Estimates, from a fitted model

ML-estimated static dielectric constant:
ScBr3 (scandium bromide), 7.3
RbLi5Be8S11, 8.4
lead titanium tin oxide (PbTi0.34Sn0.66O3), 486
AuAsO4, 5.8
hexagonal aluminum indium nitride (Al0.71In0.29N) (space group P63mc, hexagonal), 9.9
KB5.47Te0.2, 8.6
H3C4P3O, 4.44
CrC3O3, 4.83